crystal  symmetry  system  method  remark  result
Tb₂SiB₂O₈  P2₁  -  ML-r2SCAN shifted to the HSE06 gap  -  refractive index in the long-wavelength limit 1.8
Mg3Ir2Cu3  P-62m  -  ML-r2SCAN  -  reflectivity at 450 nm 54 %
Th5SnTe5  Cm  -  ML-r2SCAN+rVV10  -  E_coh (SOC) 5.2 eV per atom
UCuBa₂O₆  Fm3̄m  -  ML-HSE06  -  mass per unit volume 7.6 g/cm3
Y2Re3B6  C2/c  -  ML-r2SCAN  -  resistivity × MFP along the best axis 20 ×10⁻¹⁶ Ω m²
Pnma MoO3(100) on P21/m TiS3(001)  -  -  ML-r2SCAN+rVV10 with HSE06 band edges  -  conduction band offset Ec(MoO₃) − Ec(TiS₃) -0.4 eV
Cu6Mg3Sn3Se4O8  Cm  Al on Sn's site  ML-HSE06  further charges may be stable  Ec − ε(−/0) 1.0 eV
ZrRuIrAl  F-43m  at 300 K  ML-r2SCAN  -  constant-volume heat capacity 2.5 MJ/(m³ K)